glassy Se-Ge-S (34 at.% Ge and 8 at.% S, balance Se) by ML-r²SCAN+D3 (remark: a learned potential made the glass) -> formation energy -0.2 eV/atom
glassy SiAlON (28.4 at.% Si, 7.6 at.% Al, 55.7 at.% O and 8.3 at.% N) by ML-r2SCAN (remark: a learned potential made the glass) -> formation energy -2.7 eV/atom